Estimates, from a fitted model

For each compound: ML-estimated volume per atom [Å³]; ML-estimated Debye temperature [K]; ML-estimated melting temperature T_m [kelvins]
As8H5Cl2BrO2P4 is 20 197 540
SrSi(BO3)2 is 10.5 628 1496
I3MnRb is 39 112 793
Au31Al12 (P321) is 16.3 163 1027
DyH2IO2 is 15.1 248 1019
K2PrCu3 is 30 152 684
RbYbTe2 is 36 151 1366
In5F7 (Cc) is 18.5 184 611
MgH2TeO5 is 9.9 495 1095
CrH7C4SSe2Cl is 13.8 220 493
Na1.92Cr0.08B5H5O11 is 9.5 471 775
ZrO3 is 11.6 510 1828
AlZn3Ga6C3N13 is 12.0 501 1570
NaLaP4O12 is 13.2 437 1191
Ti3SiPt0.85As0.15 is 15.7 413 1992
Ca3Mg2P4 is 22 420 1684